Rough figures, taken from calculations and perturbed at random

{"formula": "monoclinic HfO2", "case": "nearest-neighbour pair of the Nb-on-Hf substitution and Ca occupying one Hf site", "xc": "approximate HSE06", "E_C − ε(-1/-2) [eV]": 1.52}